monoclinic Ge6CrO7 [C2/m, monoclinic] by ML-r²SCAN+U => predicted VBM–CBM gap 1.35 eV
triclinic SrMg2TeO6 [P1, triclinic] by ML-r²SCAN+U => predicted VBM–CBM gap 3.55 eV
orthorhombic Sn16O31S [Fmm2, orthorhombic] by ML-r²SCANh => predicted VBM–CBM gap 1.81 eV
monoclinic La6Si2GeTe14S7 [Pm, monoclinic] by ML-vdW-DF-cx => predicted VBM–CBM gap 0.31 eV
cubic RaSr7Nb4Mn4O24 [P-43m, cubic] by ML-r²SCAN+U => predicted VBM–CBM gap 0.24 eV
monoclinic TaNbWMo3 [P2_1/m, monoclinic] by ML-r²SCAN => predicted VBM–CBM gap 0.00 eV
tetragonal Hf4RuIr3 [I4/mmm, tetragonal] by ML-r²SCAN => predicted VBM–CBM gap 0.00 eV
tetragonal Mg2HfIr2Rh [P4/mmm, tetragonal] by ML-r²SCAN => predicted VBM–CBM gap 0.00 eV
orthorhombic Zr3CoPt2ZnIn2 [Amm2, orthorhombic] by ML-r²SCAN => predicted VBM–CBM gap 0.00 eV
orthorhombic Y3Ir2Sc2Ti4 [Immm, orthorhombic] by ML-r²SCAN => predicted VBM–CBM gap 0.00 eV
trigonal La2Pd4AlSn [P-3m1, trigonal] by ML-r²SCAN => predicted VBM–CBM gap 0.00 eV
tetragonal Cs5AuI4 [I4/m, tetragonal] by ML-r²SCAN+rVV10 => predicted VBM–CBM gap 3.77 eV
rhombohedral CsAg2RhCl6 [R-3, rhombohedral] by ML-r²SCAN+rVV10 => predicted VBM–CBM gap 1.92 eV
monoclinic ErCo2Re3Ir [Pm, monoclinic] by ML-r²SCAN+rVV10 (remark: 4f levels left out) => predicted VBM–CBM gap 0.00 eV
cubic In32P31O [P-43m, cubic] by ML-r²SCAN+rVV10 => predicted VBM–CBM gap 0.00 eV
orthorhombic MgCd2Ni2Ir [Cmm2, orthorhombic] by ML-r²SCAN => predicted VBM–CBM gap 0.00 eV
monoclinic La3Pt4Cu [C2/m, monoclinic] by ML-r²SCAN => predicted VBM–CBM gap 0.00 eV
monoclinic Zn3In2Se6 [C2, monoclinic] by ML-r²SCAN+rVV10 => predicted VBM–CBM gap 1.36 eV
orthorhombic MgPd6In5 [Cmmm, orthorhombic] by ML-r²SCAN => predicted VBM–CBM gap 0.00 eV
Nb12Ga3Si [Pmmm] by ML-r²SCAN => predicted VBM–CBM gap 0.00 eV
cubic TiVFeSi [F-43m, cubic] by ML-optB88-vdW => predicted VBM–CBM gap 0.00 eV
cubic Rb2AcPuO6 [Fm-3m, cubic] by ML-r²SCAN => predicted VBM–CBM gap 1.97 eV
Nb3MnC [Fd-3m] by ML-r²SCAN => predicted VBM–CBM gap 0.00 eV
tetragonal Sr2Ca2BiSbO [I4mm, tetragonal] by ML-r²SCAN+rVV10 => predicted VBM–CBM gap 1.10 eV